## orthorhombic GdAlO3 (100)/orthorhombic InPO4 (010) interface
ML-r²SCAN+rVV10 with HSE06 band edges results
remark: 4f levels left out
CBO (GdAlO3 − InPO4): 3.0 eV

## tetragonal AlInAs2 (100) [zincblende (110)]/hexagonal K3Bi (10-10) interface
ML-r²SCAN+rVV10 with HSE06 band edges results
CBO (AlInAs2 − K3Bi): 0.3 eV

## hexagonal perovskite Ba5Ta4O15 (0001)/tetragonal Si3Ge (112) [diamond structure (110)] interface
ML-r²SCAN+rVV10 with HSE06 band edges results
CBO (Ba5Ta4O15 − Si3Ge): 1.7 eV

## tetragonal Ba2SnO4 (001)/tetragonal BaTe3 (101) interface
ML-r²SCAN+rVV10 with HSE06 band edges results
CBO (Ba2SnO4 − BaTe3): 1.8 eV